These calculated values have been blurred a little, so none is exact.

When a vacancy–H defect pair (V_{O}–H_{i}) in baddeleyite-type HfO2 (remark: the atom fills the vacancy) is treated with approximate PBE0, the (+1/-1) defect level above the top of the valence band is 5.3 eV.
The entry for a Mg–Na defect pair (MgTi–NaSr) in tetragonal TiSrO3 (remark: sensitive to the host's soft mode; the perfect host can distort, which the reference lacks) records the approximate HSE06 metastable (-2/-3) defect level above the top of the valence band as 0.4 eV.
Modelling a Si–vacancy defect pair (SiHf–VO) in ZrHfO4 (No. 7, an ordered alloy) with approximate r2SCAN, one finds that the (0/-1) defect level above the top of the valence band is 4.1 eV.
As for Te substituting for Ge or Si at the Si/Si0.75Ge0.25(001) interface (1.66×10¹⁴ per cm²) (remark: the alloy is an ordered stand-in), the segregation energy from bulk Si0.75Ge0.25 with approximate r2SCAN comes out at 0.00 eV.
